Estimated by a model fitted to DFT

orthorhombic MoGe$_2$(101) grown on cubic Ho$_2$O$_3$(100); ML-estimated r2SCAN+rVV10 (remark: this method failed a lab check: work of separation); work of separation: 1.4 J/m^2
cubic MgO(100) grown on rhombohedral CuFeO$_2$(01-12); ML-estimated r2SCAN+rVV10; work of separation: 1.7 J/m^2
Pm-3m ScAl3(110) on P4/mbm V3B2(100); ML-estimated r2SCAN+rVV10; work of separation: 4 J/m^2
cubic CuBr(100) grown on cubic CaF$_2$(110); ML-estimated r2SCAN+rVV10; work of separation: 0.4 J/m^2
cubic MgCu$_2$(100) grown on rhombohedral AlF$_3$(10-14); ML-estimated r2SCAN+rVV10 (remark: this method failed a lab check: work of separation); work of separation: 0.8 J/m^2
orthorhombic BeO$_2$H$_2$(011) grown on orthorhombic Ca$_2$Ge(001); ML-estimated r2SCAN+rVV10; work of separation: 0.7 J/m^2
Pm-3m HoTl(100) on R-3 BaSnF6(01-12); ML-estimated r2SCAN+rVV10 (remark: this method failed a lab check: work of separation); work of separation: 3.6 J/m^2
P21/m PbTi3O7(100) on Fm-3m Ar(100); ML-estimated r2SCAN+rVV10; work of separation: 0.2 J/m^2